crystal  symmetry  method  density of states at the Fermi level [per eV per atom]
Sr5Co2Zn5  C2/m  ML-r2SCAN  0.553
PbCuTeS4  Imma  ML-r2SCAN  0.300
Ni4CoS4  I-42m  ML-r2SCAN  0.582
Ce2ZrSi3  P6/mmm  ML-r2SCAN  0.78
La3FeV3Ge2  Cm  ML-r2SCAN  0.61
TlLa4F3  I4/mmm  ML-r2SCAN+rVV10  0.521
Sc3MoMn8  P1  ML-r2SCAN  0.77
Lu6PtGe2Si7  Pm  ML-r2SCAN  0.317
Tb3SnN  Pm-3m  ML-r2SCAN+rVV10  0.539
Au5Rh  C2/m  ML-r2SCAN  0.463
W8Si15Sb  P4mm  ML-r2SCAN  0.145
Pd3GeP  Pmc2_1  ML-r2SCAN  0.378